Surrogate-model predictions

With estimated r2SCAN+rVV10, we obtain for Pd<sub>3</sub>Sn(110) on top of MoSe<sub>2</sub>(0001) (remark: this method failed a lab check: work of separation) an ideal work of separation (W<sub>sep</sub>) of 1.33 J/m2. With estimated r2SCAN+rVV10, we obtain for Pd<sub>3</sub>Sn(110) on top of tetragonal YSi<sub>2</sub>(103) an ideal work of separation (W<sub>sep</sub>) of 3.17 J/m2. With estimated r2SCAN+rVV10, we obtain for Pmmn TaNi3(001) on P63/mmc ZrNi3(10-10) an ideal work of separation (W<sub>sep</sub>) of 5.41 J/m2. Calculations on CuPd(110) on PtSi(210) (MnP structure) with estimated r2SCAN+rVV10 (remark: this method has passed no lab check, and failed one on pairs that react) yield a separation work of 3 J/m2. With estimated r2SCAN+rVV10, we obtain for ErMg(111) on top of CaCN<sub>2</sub>(01-12) (remark: this method failed a lab check: work of separation) an ideal work of separation (W<sub>sep</sub>) of 1.03 J/m2. With estimated r2SCAN+rVV10, we obtain for Pt(100) on top of MnGa(001) an ideal work of separation (W<sub>sep</sub>) of 6.32 J/m2. Calculations on CoSi<sub>2</sub>(110) on top of Ni<sub>3</sub>P(110) with estimated r2SCAN+rVV10 yield an ideal work of separation (W<sub>sep</sub>) of 3.11 J/m2. With estimated r2SCAN+rVV10, we obtain for Na(100) on top of PrB<sub>6</sub>(111) an ideal work of separation (W<sub>sep</sub>) of 0.84 J/m2.